CdBeS2 in Pna2_1, F dopant on a S site (F_S), at the allowed chemical potentials that minimize its formation energy by ML-r2SCAN with HSE06 band edges (remark: further charges may be stable) → formation energy with the Fermi level at midgap 1.33 eV